Read every value below as a machine-learned estimate of what the stated method would give, not as a calculation or measurement. Some random noise has been added.

According to ML-estimated HSE06, the trap binding energy (last interstitial only, all species neutral, positive if trapped) for a vacancy decorated with two Si on adjacent substitutional sites in germanium with one Nb atom in an interstitial position attached equals 3.6 eV.
For germanium containing a single N interstitial and the F_i defect as nearest neighbours, the ML-estimated HSE06 binding energy (energy released when two neutral defects form a neutral pair) is 2.1 eV.
ML-estimated HSE06 puts the binding energy (energy released when two neutral defects form a neutral pair) for substitutional B paired with Zn substituting for Si at nearest-neighbour distance in Si (Fd-3m) at 0.3 eV.
For the total binding energy for a vacancy with two Al and one Se on neighbouring lattice sites in Si (Fd-3m) (remark: all defects neutral), the ML-estimated HSE06 value is about 5.3 eV.
For a system consisting of a single Pt interstitial as a nearest neighbour of the Sn-on-Si substitution in Si (Fd-3m), the ML-estimated HSE06 binding energy (cost of moving the two defects far apart, all species neutral) is 0.2 eV.
Entry for SiGe (F-43m) containing a single B atom replacing Ge and Co substituting for Ge as nearest neighbours: ML-estimated HSE06 neutral-state binding energy = about -0.5 eV.
The ML-estimated HSE06 data give the trapping energy (energy released when the neutral cluster binds one more neutral interstitial) for germanium containing one Al atom in an interstitial position attached to a monovacancy with four Sn substituted in its first shell as 3.2 eV.
The total complex binding energy (summed formation energies of the neutral constituents minus that of the neutral cluster) that ML-estimated HSE06 assigns to a monovacancy with three S and one Zn substituted in its first shell in Ge (Fd-3m) is about 7.54 eV.
For a complex of As on the Si sublattice and one Cd atom in place of a host Ge atom at nearest-neighbour separation in SiGe, ordered as zinc blende (the real alloy is random), we find the ML-estimated HSE06 pair stabilization energy (energy saved by combining two neutral defects into a neutral complex) to be 2.05 eV.
Question: For SiGe (F-43m) with Zr on the Si sublattice sitting right next to N substituting for Si, what is the defect-pair binding energy (all species neutral, positive for attraction) in ML-estimated HSE06? Answer: 0.9 eV.
System: the nearest-neighbour configuration of O at a site normally held by Si and the F interstitial in SiGe, ordered as zinc blende (the real alloy is random); functional: ML-estimated HSE06; complex binding energy (sum of the two neutral formation energies minus that of the neutral pair): 1.7 eV.
For a system consisting of SiGe (F-43m) with the F-on-Si substitution sitting right next to the Au_i defect, the ML-estimated HSE06 defect binding energy (pair and separate parts all uncharged, positive means bound) is 3.5 eV.
For a vacant site bordered by three Ge and one Zn in substitutional positions in silicon, we find the ML-estimated HSE06 total neutral-cluster binding energy to be about 3.5 eV.
For a system consisting of an interstitial Pd atom paired with Cr on the Ge sublattice at nearest-neighbour distance in Ge, the ML-estimated HSE06 pair stabilization energy (energy saved by combining two neutral defects into a neutral complex) is 1.28 eV.
For one Nb atom in an interstitial position attached to the dopant-decorated vacancy TeV in Ge, ML-estimated HSE06 gives the trapping energy (energy released when the neutral cluster binds one more neutral interstitial) as about 2.4 eV.
ML-estimated HSE06 defect-defect binding energy for a complex of substitutional Ca on the Si site and the Ni_Si substitutional defect at nearest-neighbour separation in SiGe, ordered as zinc blende (the real alloy is random) (remark: all defects neutral): about 0.9 eV.
